Estimates from a network trained on simulations (not first-principles results).

Formula & Symmetry & Functional & Transverse sound speed [km/s] \\
\hline
Ca₂V₃SiF₁₇ & Cmce & ML-r²SCAN+U & 3.14 \\
Zr₂TiZn₆In₃Rh₁₂ & I4̄m2 & ML-r2SCAN & 2.72 \\
BaBi2As4O12 & I4/m & ML-r2SCAN & 1.98 \\
Si₂₄O₄₇ & P2 & ML-r2SCAN & 3.68 \\
Nb2InB & P63/mmc & ML-r2SCAN & 3.51 \\
BaIr₆Sb₄ & P6̄m2 & ML-r2SCAN & 2.04 \\
Pd₃W & P4₂/nmc & ML-r2SCAN & 2.40 \\
Ba2MgAl3Tl3Te6S6 & C2 & ML-r²SCAN+rVV10 & 1.60 \\
ScMg₂Pd₉ & P4/mmm & ML-r2SCAN & 2.18 \\
NaH₂PO₄ & Pna2₁ & ML-r2SCAN & 2.95 \\
Sc₂Ru₅TiMg₂ & P4/mbm & ML-r2SCAN & 2.74 \\
Sc₄Cu₃Ni₂Sn₃O₁₀ & I4/mmm & ML-r2SCAN & 2.91 \\
Zn₃Cu₃Ni₄P₂₄Au₄C₂ & R3̄m & ML-r²SCAN+U & 3.15 \\
Tl2SiO2Se & Cmc21 & ML-r²SCAN+rVV10 & 1.23 \\
LaPrFe₂Sn₂S₅ & C2 & ML-r2SCAN & 2.25 \\
Cr₃Ga₁₈Sb₂W₃O₄₈ & R3̄m & ML-r2SCAN & 3.83 \\
ScNbRuSi & F4̄3m & ML-r2SCAN & 2.95 \\
Mg₂Al₂Se₂S₃ & P3̄m1 & ML-r²SCAN+rVV10 & 2.79 \\
CsO₂ & Immm & ML-r2SCAN & 1.42 \\
ZnGa₂Te₄ & I4̄2m & ML-r²SCAN+rVV10 & 1.98 \\
Zr₁₀HfSb₄As & I422 & ML-r2SCAN & 2.68 \\
Ti₁₀Cr₂Co₄Ir₃Rh₃ & Cmcm & ML-r2SCAN & 3.09 \\
Mn₃Mo & Cm & ML-r2SCAN & 3.02 \\
MnRh₂Fe & P4/mmm & ML-r2SCAN & 3.19 \\
Ca₃Zn₄NiAg₄ & P4/mmm & ML-r2SCAN & 1.65 \\
Ir₃CuBi₈ & R3̄ & ML-r²SCAN+rVV10 & 1.45 \\
Nb₂ZrCr & P4/mmm & ML-r2SCAN & 2.16 \\
Al₉In₃Fe₄Ni₂Pt₆ & Cm & ML-r2SCAN & 2.39 \\
Nd₄Pd₂SeS & P2/m & ML-r²SCAN+rVV10 & 1.99 \\
Mg3Sc5InSiPdPt & Cmm2 & ML-r2SCAN & 2.67 \\
Sr2ZrO2Se2 & C2/m & ML-r2SCAN & 2.64 \\
Ca₂HfPtSn₄ & Amm2 & ML-r2SCAN & 1.86 \\